Calculated results with some random noise added

crystal  symmetry  case  method  remark  result
monoclinic HfO2  P21/c  Al on Hf's site next to In on Hf's site  approximate HSE06  the host may rearrange around Al_Hf–In_Hf(0)  binding energy (neutral pair from neutral constituents, positive means attraction) 2.17 eV
alpha-GaN  -  $\mathrm{Sn_{Ga}}$–$\mathrm{C_{Ga}}$ center  approximate HSE06  -  (2+/0) transition level above the valence band 1.94 eV
ordered Hf$_{0.5}$Zr$_{0.5}$O$_2$  Pc  $\mathrm{Sr_{Hf}}$–$\mathrm{Sr_{Hf}}$ center, ordered alloy phase  approximate HSE06  the host may rearrange around Sr_Hf–Sr_Hf(+1); a lower state of Sr_Hf–Sr_Hf(+1) may be missing; the host may rearrange around Sr_Hf(+1)  binding energy ($\mathrm{Sr_{Hf}}$ (q = 0) + $\mathrm{Sr_{Hf}}$ (q = +1) ⇌ ($\mathrm{Sr_{Hf}}$–$\mathrm{Sr_{Hf}}$) (q = +1), positive means attraction) 0.91 eV